Q: What does ML-DFT-r2SCAN give for the PtAl2/InGaAs2(001) interface?
A: The interfacial energy σ is 0.90 J m-2.

Q: What does an ML model of the study of adsorption in HSE06 (starting from r2SCAN's structures) give for orthorhombic CuCdGeS4 (010) (space group Pnma)?
A: The adsorption energy E_ads of C at the HSE06 level is 4.01 eV.

Task: estimate the ML-DFT-r2SCAN result for triclinic RbSbClF3 (space group P-1).
Answer: effective mass of holes 6.7 mₑ

Q: What does ML-r2SCAN+rVV10 give for amorphous Ge27Sn73 (remark: a learned potential made the glass)?
A: The Young's modulus is 51.3 GPa.

Q: What does ML-r2SCAN+rVV10 give for a-Ta2O5-HfO2 (26.1 mol% HfO2, balance Ta2O5) (remark: a learned potential made the glass)?
A: The mass per unit volume is 7.77 g/cc.

Task: estimate the ML-DFT-r2SCAN result for tetragonal barium strontium vanadium oxide (Ba8Sr23VO32) (space group P4/mmm).
Answer: r2SCAN electronic dielectric constant 3.70

Task: estimate the ML-r2SCAN+rVV10 result for tetragonal intermetallic Cu7Au (space group P4/mmm).
Answer: predicted bandgap 0.00 eV

Task: estimate the ML-DFT-r2SCAN result for monoclinic Cs4SnGe7Ir8 (space group Pm) (remark: without LO-TO splitting).
Answer: highest phonon wavenumber at q = 0 (without LO–TO splitting) 298 cm^-1

Q: What does ML-DFT-r2SCAN give for hexagonal intermetallic BaRhZn (space group P-6)?
A: The bulk elastic modulus is 46.9 GPa.

Task: estimate the ML-DFT-r2SCAN result for Li4Pt3O8 (space group R-3m).
Answer: electron effective mass 1.48 mₑ

Task: estimate the ML-DFT-r2SCAN result for monoclinic silver iron sulfide (Ag2FeS3) (space group Cc).
Answer: predicted bandgap 0.00 eV

Q: What does ML-DFT-r2SCAN give for amorphous In18Te82 (remark: a learned potential made the glass)?
A: The static dielectric constant ε0 is 33.6.